Machine-learning estimates, not calculations

{"formula": "Sc2O3", "sg": "Ia-3", "case": "Hf migration by the interstitial mechanism, bixbyite, charge +2", "xc": "ML-predicted r²SCAN", "migration barrier [eV]": 2.07}
{"formula": "diamond (C)", "case": "pair made of As at a substitutional site and an interstitial Cl atom", "xc": "estimated HSE06", "binding energy of the complex (positive = bound) for (As_C-Cl_i)[0] formed from As_C[+] + Cl_i[-] [eV]": 1.73}
{"formula": "Al2O3", "sg": "C2/m", "case": "C migration by the interstitial mechanism, θ-phase, charge +4", "xc": "estimated r²SCAN", "migration barrier [eV]": 1.68}
{"formula": "wurtzite AlN", "sg": "P63mc", "case": "interstitial O next to interstitial O", "xc": "ML-predicted HSE06", "binding energy of the complex (positive = bound) for (O_i-O_i)[0] formed from O_i[0] + O_i[0] [eV]": 0.89}
{"formula": "diamond cubic Si", "case": "pair made of an interstitial Cr atom and an interstitial Cu atom", "xc": "estimated HSE06", "binding energy of the complex (positive = bound) for neutral defects [eV]": 0.66}
{"formula": "beta-Si3N4", "sg": "P6_3/m, hexagonal", "case": "pair made of an O substitutional on N and interstitial N", "xc": "surrogate HSE06", "remark": "shallow levels aren't counted", "(0/-) defect level above the top of the valence band [eV]": 2.96}
{"formula": "2H-MoS2", "case": "pair made of an Al substitutional on Mo and an O substitutional on S", "xc": "surrogate HSE06", "remark": "shallow levels aren't counted", "(-/2-) defect level above the top of the valence band [eV]": 0.6}
{"formula": "zircon (ZrSiO4)", "case": "pair made of a La substitutional on Zr and a Sn substitutional on Zr", "xc": "ML-estimated HSE06", "binding energy of the complex (positive = bound) for (La_Zr-Sn_Zr)[+] formed from La_Zr[0] + Sn_Zr[+] [eV]": 0.18}
{"formula": "monoclinic HfO2", "sg": "P2_1/c, monoclinic", "case": "pair made of an interstitial H atom and an interstitial Li atom", "xc": "estimated HSE06", "remark": "shallow levels aren't counted", "(2+/0) defect level above the top of the valence band [eV]": 3.71}
{"formula": "zinc-blende GaAs", "case": "pair made of a Sb substitutional on Ga and an interstitial H atom", "xc": "estimated HSE06", "remark": "shallow levels aren't counted", "(3+/+) defect level above the top of the valence band [eV]": 0.01}
{"formula": "rutile TiO2", "case": "pair made of a Na substitutional on Ti and a Zn substitutional on Ti", "xc": "ML-estimated HSE06", "binding energy of the complex (positive = bound) for (Na_Ti-Zn_Ti)[3-] formed from Na_Ti[-] + Zn_Ti[2-] [eV]": 0.3}
{"formula": "h-BN", "sg": "P63/mmc", "case": "interstitial Co next to interstitial Ni", "xc": "ML-predicted HSE06", "binding energy of the complex (positive = bound) for n-type limit, EF = Ec [eV]": 1.96}